Approximate values from a learned model for real and hypothetical materials (not first-principles results)

We ran ML-r²SCAN with HSE06 band edges on a ZrOs contact to SiGe(100) (remark: this method failed a lab check) and found that its Schottky barrier Φ_n is 0.44 eV.
We ran ML-DFT-r2SCAN on BaCu₃O₄ (space group Pnma) and found that its estimated band gap E_g is 0.77 eV.
When Li₃GaGeO₅ (space group Pna2₁) (for T = 300 K) is calculated with ML-DFT-r2SCAN, the phonon thermal conductivity of the isotopically pure crystal is 12.7 W/(m K).
We ran ML-r²SCAN+rVV10 on Sb(0001) bonded to C-terminated Ti₃AlC(001) (remark: this method failed a lab check) and found that its separation work is 1.24 J/m².